| Compound | Method | Remark | Young's modulus (Y) [GPa] |
|---|---|---|---|
| amorphous Al80C20 at 2.153 g/cm³ | ML-r²SCAN+rVV10 | a learned potential made the glass | 115 |
| amorphous H52Ta40Mg8 at 1.973 g/cm³ | ML-r²SCAN+rVV10 | a learned potential made the glass | 131 |